Estimates, from a fitted model

Columns: ML-estimated band-gap energy [eV]; ML-estimated Debye temperature [kelvins]; ML-estimated volume per atom [Å³]; ML-estimated highest zone-center phonon frequency [cm⁻¹]; ML-estimated formation energy [eV/atom]
Cs0.38Na0.62F 10.1, 288, 17.7, 280, -2.9
B3NaO7Sn 4.5, 516, 10.7, 1400, -2.4
trigonal As2Br9K3 (P-3m1, No. 164) 2.5, 149, 33, 250, -1.1
Ag3KO2 1.7, 173, 19.2, 510, -0.54
O10SnTl6 2.1, 271, 14.2, 620, -1.0
ZnSc2S2.28Se1.72 1.7, 307, 22, 360, -1.7
Ca2EuSb2 1.0, 224, 34, 180, -1.2
Bi4K2O19Se4 3.5, 270, 15.0, 870, -1.2
Ge0.51TePb0.49 0.49, 151, 31, 160, -0.28
Sn0.94V0.06O 1.4, 280, 18.4, 590, -1.5
GaNaS2 3.6, 265, 22, 390, -1.2
Na2S6Si2Zn 3.7, 280, 22, 590, -1.1
orthorhombic GdS3Y (Pnma, No. 62) 2.2, 293, 23, 330, -2.4
Ga4LaNaS8 3.2, 274, 22, 420, -1.3
Ba0.9Sr0.1O 4.2, 288, 21, 270, -2.9
FeMn2O8S 1.9, 454, 12.1, 1100, -1.8
SrInSe3 2.0, 197, 28, 230, -1.3
NaAgSe 1.2, 215, 22, 180, -0.68
Zn2Se3S8 2.1, 207, 24, 440, -0.27
C2/c DyNbSe2.8O1.2 1.2, 245, 21, 570, -2.0
Mn2P2Yb 0.45, 331, 18.2, 330, -1.0
BaCaZnP2 1.4, 311, 25, 300, -1.1
BePr0.8Nd0.2CuS3 2.2, 349, 18.2, 510, -1.5
Al2Se8SiSr3 3.1, 230, 26, 500, -1.6
H2S2Zn 4.3, 271, 17.3, 2500, -0.52
Ce3Tl3In2Hg3S12 2.0, 188, 26, 340, -1.1
Mg0.977Al0.043Si0.784Ti0.196O3 4.3, 771, 10.3, 1000, -3.2
Sc0.3Ga0.7N 3.6, 567, 12.1, 720, -1.1
CsTi0.93W1.07O6 3.2, 350, 15.4, 1000, -2.6
Ag2EuSe4Sn 1.5, 158, 26, 230, -0.8
La4O6S6Si3 4.2, 337, 18.3, 840, -2.7
Ca0.6Sr0.4TiO3 3.3, 588, 11.5, 800, -3.5